Rb4Cd7Sn6Sb10 (rubidium cadmium tin antimonide) [R3c] was studied in ML-HSE06, where its predicted energy gap equals 0.71 eV.
Within ML-r²SCAN, La3NiSiS7 [P1] is found to have an enthalpy of formation of -1.84 eV per atom.
Within ML-PBEsol, Sc2MgMnC (scandium magnesium manganese carbide) [Cmcm] is found to have an electrical resistivity at 300 K of 54 μΩ-cm.
Within ML-r2SCAN+rVV10 with HSE06 band edges, an Al(111) (Fm-3m) contact to KZnF3(100) (Pm-3m) (remark: this method failed a lab check) is found to have an n-type SBH of 2.00 eV.
non-crystalline Pb0.53Te0.47O1.47 was studied in ML-r2SCAN+rVV10 (remark: a learned potential made the glass), where its per-atom formation energy equals -1.21 eV per atom.
YMoO3 (yttrium molybdenum oxide) [P2_1/m] was studied in ML-HSE06, where its electronic part of the relative permittivity (εel) equals 5.03.
F-43m TmNiSb(110) on Pnma YScO3(001) was studied in ML-r2SCAN+rVV10 with HSE06 band edges (remark: 4f levels left out), where its valence band offset ΔEv (positive if lower in YScO3) equals 3.62 eV.
Within ML-r²SCAN, Na2MnN2 (sodium manganese nitride) [P6_3/mmc] (temperature: 300) is found to have a direction-averaged phonon thermal conductivity of the isotopically pure crystal at 300 K from the Boltzmann transport equation with r2SCAN of 12.5 W/mK.